Surrogate-model predictions

P-3m1 CaMg2As2(0001)/R-3 NiTiO3(0001) stack
functional: ML-predicted r2SCAN+rVV10
work of separation: 1.66 J/m²

P213 PtAl(100)/I4/mmm WSi2(001) stack
functional: ML-predicted r2SCAN+rVV10
work of separation: 2.88 J/m²

I4/mmm WSi2(110)/Fdd2 Sr3As4(010) stack
functional: ML-predicted r2SCAN+rVV10
remark: this method failed a lab check: work of separation
work of separation: 1.5 J/m²

P63/mmc Ti2AlC(0001) on Pm-3m YPt3(100)
functional: ML-predicted r2SCAN+rVV10
work of separation: 5.62 J/m²

Fm-3m ZrN(100) on Fm-3m Cu(110)
functional: ML-predicted r2SCAN+rVV10
work of separation: 2.18 J/m²

Pm-3n Nb3Sn(111)/R-3m Bi3Se4(0001) stack
functional: ML-predicted r2SCAN+rVV10
work of separation: 2.78 J/m²

Cmcm HfGe2(010)/Fd-3m SrPd2(100) stack
functional: ML-predicted r2SCAN+rVV10
work of separation: 2.76 J/m²

Fm-3m CeO2(110) on R-3m RbSmO2(10-14)
functional: ML-predicted r2SCAN+rVV10
work of separation: 1.22 J/m²

Pm-3m SrMg(110)/P-3m1 Ta2C(01-11) stack
functional: ML-predicted r2SCAN+rVV10
work of separation: 1.93 J/m²

Pm-3m TbMg(110)/P21/c Sr2B2O5(001) stack
functional: ML-predicted r2SCAN+rVV10
remark: this method failed a lab check: work of separation
work of separation: 1.13 J/m²

P63/mmc AuSn(0001) on P42/mnm Ti2N(110)
functional: ML-predicted r2SCAN+rVV10
work of separation: 3.67 J/m²

R-3m RbTmO2(0001) on R-3m Ba3As2O8(0001)
functional: ML-predicted r2SCAN+rVV10
work of separation: 0.57 J/m²

Fm-3m InTe(111)/Pnnm Zr2Se(010) stack
functional: ML-predicted r2SCAN+rVV10
work of separation: 2.07 J/m²

I-4 Ni3P(100)/I4/mcm Ta2Si(211) stack
functional: ML-predicted r2SCAN+rVV10
work of separation: 4.32 J/m²

P-6m2 TaN(10-10)/Fm-3m LiBr(110) stack
functional: ML-predicted r2SCAN+rVV10
remark: this method failed a lab check: work of separation
work of separation: 0.26 J/m²

I-42d CuInS2(110) on P21/m ZrSe3(001)
functional: ML-predicted r2SCAN+rVV10
work of separation: 0.43 J/m²

I-42d CuGaS2(101) on Fm-3m SrO(100)
functional: ML-predicted r2SCAN+rVV10
work of separation: 0.56 J/m²

Ca(001) on ZrO2(111) (baddeleyite structure)
functional: ML-predicted r2SCAN+rVV10
remark: this method failed a lab check: a work of adhesion's change between two substrates
work of separation: 1.13 J/m²

C2/c Ta6S(100)/Cmc21 Ge2ON2(110) stack
functional: ML-predicted r2SCAN+rVV10
remark: this method failed a lab check: work of separation
work of separation: 3.13 J/m²

Fd-3m Ti2C(100)/P-3m1 Zr5Te6(10-11) stack
functional: ML-predicted r2SCAN+rVV10
work of separation: 1.67 J/m²

Ce(111) coating on VC(001)
functional: ML-predicted r2SCAN+rVV10
remark: this method has passed no lab check, and failed one on pairs that react
work of separation: 2.94 J/m²

Pm-3m ThRh3(100)/Pm-3m Ni3Si(111) stack
functional: ML-predicted r2SCAN+rVV10
work of separation: 4.34 J/m²

P6/mmm BaAg5(0001) on Fm-3m Rb2Te(111)
functional: ML-predicted r2SCAN+rVV10
remark: this method failed a lab check: work of separation
work of separation: 0.54 J/m²

Cmcm ZrTe5(010) on P-3m1 ZrTe2(0001)
functional: ML-predicted r2SCAN+rVV10
work of separation: 0.22 J/m²

Ba(110) coating on TiN(001)
functional: ML-predicted r2SCAN+rVV10
remark: this method has passed no lab check, and failed one on pairs that react
work of separation: 0.93 J/m²

Fm-3m LaSb(100)/I41/amd LuPO4(110) stack
functional: ML-predicted r2SCAN+rVV10
remark: this method failed a lab check: work of separation
work of separation: 0.48 J/m²

P4/nmm AgLaOS(102)/I-42d AgAlSe2(101) stack
functional: ML-predicted r2SCAN+rVV10
work of separation: 0.66 J/m²

Fm-3m Co2MnSi(110)/Pnma Cr3C2(100) stack
functional: ML-predicted r2SCAN+rVV10
work of separation: 4.32 J/m²

Fm-3m InTe(100) on Fd-3m Gd2Ti2O7(100)
functional: ML-predicted r2SCAN+rVV10
remark: this method failed a lab check: work of separation
work of separation: 0.53 J/m²

P63/mmc Nb4AlC3(0001) on F-43m GaAs(100)
functional: ML-predicted r2SCAN+rVV10
remark: this method failed a lab check: work of separation
work of separation: 2.9 J/m²

P63/mmc Ti2AlN(0001)/Pnma CsPbBr3(010) stack
functional: ML-predicted r2SCAN+rVV10
remark: this method failed a lab check: work of separation
work of separation: 2.02 J/m²

I4/mmm SrGa4(103)/P-3m1 BaMg2P2(10-11) stack
functional: ML-predicted r2SCAN+rVV10
remark: this method failed a lab check: work of separation
work of separation: 1.06 J/m²